compound; space group; system; functional; remark; result
melt-quenched amorphous Ca–Sn–La–O (37.1 at.% Ca, 5.1 at.% Sn, 4.2 at.% La and 53.6 at.% O); -; -; ML-r2SCAN; a learned potential made the glass; total dielectric constant (electronic + ionic) 15.0
Mg2HfFe9; R-3m; Fe and Hf on each other's sites, charge: 0; ML-r2SCAN; -; total energy change on exchanging the positions of two nearby atoms 1.39 eV
Sr4GeBi; C2/c; -; ML-r2SCAN; -; plasma frequency 1.62 eV
In0.375Ga0.625As0.3125P0.6875/Al0.625Ga0.375As0.75Sb0.25 on GaAs(001); -; -; ML-HSE06 with spin–orbit coupling; this method failed a lab check; conduction-band offset (Al0.625Ga0.375As0.75Sb0.25 minus In0.375Ga0.625As0.3125P0.6875) 0.19 eV
Rh(001) bonded to Ga2O3(100) (β-gallia structure); -; -; ML-r2SCAN+rVV10 with HSE06 band edges; -; ΦBn 0.72 eV
Ba4Zn2IrPt3; Immm; -; ML-r2SCAN; -; plasma frequency 2.70 eV
melt-quenched amorphous Si–Zn–Sr–O (22.8 at.% Si, 9.7 at.% Zn, 6.2 at.% Sr and 61.4 at.% O); -; -; ML-r2SCAN; a learned potential made the glass; total dielectric constant (electronic + ionic) 7.22
HfZrSc8Pd10; I4; -; ML-r2SCAN; -; bulk modulus B 124 GPa